# Machine-learning estimates for materials that may not exist

With ML-r2SCAN, we obtain for YEr3N4 (121) in P2/c, No. 13 (remark: 4f levels left out) an estimated gap at face of 0.51 eV.

Calculations on the (20-3) surface of RbSrTiNbO6 in Cm with ML-r2SCAN+U yield an estimated gap at face of 2.18 eV.

Calculations on Sr3Ho4O9 (01-12) in R-3m, No. 166 with ML-r2SCAN (remark: 4f levels left out) yield an estimated gap at face of 3.06 eV.

Calculations on K2RuI6 (131) in C2/m, No. 12 with ML-r2SCAN+rVV10 yield an estimated gap at face of 0.31 eV.